ML-r²SCAN+rVV10 gives Rb12SiSn3Ge2S18 [Pnna] an estimated E_gap of 2.65 eV. ML-r2SCAN gives hexagonal Fe₄Si₂Ir₃ [P6/mmm, #191] an estimated E_gap of 0.00 eV. ML-r2SCAN gives a (112)-oriented surface of orthorhombic Mn₄Ir₂PtGa [Imm2, #44] a specific surface energy of 1.85 J m⁻². ML-r2SCAN gives hexagonal Hf₃Mo₂Si₃ [P6₃/mcm, #193] an estimated E_gap of 0.00 eV. ML-r²SCAN+rVV10 predicts that P63/mcm Hf5Ge3(10-10) on Pmn21 AgCu2PS4(010) (remark: this method failed a lab check) has a separation work of 2.98 J m⁻². ML-r²SCAN+rVV10 gives orthorhombic AlGe₂P [Pmn2₁, #31] an estimated E_gap of 0.73 eV. ML-r2SCAN predicts that amorphous In₁₈Ge₆Te₁₂Se₆₄ (remark: a learned potential made the glass) has a static relative permittivity of 17.2. ML-HSE06 gives orthorhombic thallic sulfide [Cmc2₁, #36] an estimated E_gap of 1.25 eV. ML-r²SCAN+rVV10 with HSE06 band edges predicts that a Ba₅Ta₄O₁₅(0001)/MgV₂O₆(001) stack has a barrier height for holes going from Ba₅Ta₄O₁₅ to MgV₂O₆ of 0.39 eV. ML-r²SCAN+rVV10 predicts that amorphous Ni₇₁H₂₁Fe₈ (2.498 g/cm3) (remark: a learned potential made the glass) has a formation energy of 0.24 eV/atom. ML-r²SCAN+rVV10 gives monolayer Sb2Te3 on Ru(0001) a Wad (unrelaxed) of 1.99 J m⁻². ML-r2SCAN gives a dilute Au solute in Ir [Fm-3m] a solution energy relative to the elemental solute of 1.44 eV. ML-r²SCAN+rVV10 predicts that amorphous 89.5SnO₂·10.5In₂O₃ (remark: a learned potential made the glass) has a Young's modulus (Y) of 126 GPa. ML-r2SCAN predicts that a (110)-oriented surface of monoclinic Pb₈Ti₁₅MoO₄₀ [Cm, #8] has a specific surface energy of 0.70 J m⁻². ML-HSE06+SOC gives a Ge/ZnSeTe (Te content 50%) heterostructure on InP(110) (remark: this method failed a lab check) a barrier height for holes going from Ge to ZnSe₀.₅Te₀.₅ of 1.10 eV. ML-r²SCAN with HSE06 band edges gives the Ni/β-Ga₂O₃(2̄01) interface (remark: this method failed a lab check) a ΦBn of 0.78 eV. ML-RPBE predicts that a (001)-oriented surface of triclinic CaCoRuC₂ [P1, #1] has an energy of adsorption of OH (GGA-RPBE) of -1.63 eV. ML-r²SCAN+rVV10 with HSE06 band edges predicts that an Ag₃AsS₄(010)/cubic GeTe(111) stack has a barrier height for holes going from Ag₃AsS₄ to GeTe of -1.44 eV. ML-r²SCAN+rVV10 predicts that orthorhombic RaMg₈Zn₂Pb₄Se₁₅ [Pmm2, #25] has an estimated E_gap of 1.56 eV. ML-HSE06 predicts that triclinic Rb₃BaSrAs₁₁P₂ [P1̄, #2] has an estimated E_gap of 1.73 eV. ML-r2SCAN gives tetragonal H₃₆C₂₄BrN₇O₁₂ [P4₂mc, #105] an average electron effective mass of 16.6 m0. ML-r2SCAN predicts that amorphous Ge₂₇Te₆₅Se₈ (remark: a learned potential made the glass) has a static relative permittivity of 24.8. ML-r2SCAN predicts that IrGa on O-terminated diamond(110) has an interfacial energy of 0.60 J m⁻². ML-r2SCAN predicts that cubic Ba₂MgTaO₆ [Fm3̄m, #225] has an E_form of -3.05 eV/atom. ML-HSE06 gives Li2SiSeS2 [Cmc21] an estimated E_gap of 3.91 eV. ML-r²SCAN+rVV10 predicts that the AuIn₂(111)/single-layer ZrS₃ junction has a Wad (unrelaxed) of 0.45 J m⁻². ML-r2SCAN gives tetragonal ZrMn₄Al₈ [I4/m, #87] an estimated E_gap of 0.00 eV. ML-r²SCAN and r²SCAN+rVV10 predicts that InSnTe3 [P-31m] has an electronic dielectric constant of 12.0. ML-r2SCAN predicts that V4SiSbC2 [Pmmn] has a modulus of rigidity (G) of 89 GPa. ML-HSE06 predicts that KBaPO4·8H2O [I41md] has an estimated E_gap of 6.63 eV. ML-r²SCAN+rVV10 with HSE06 band edges gives cubic La(100) on a CaHI(001) substrate (remark: this method failed a lab check) a ΦBn of 0.27 eV. ML-r²SCAN with hybrid band edges gives amorphous Si0.7Zr0.3O2 on Si (remark: a learned potential made the glass; this method failed a lab check) an electron injection barrier of 2.29 eV.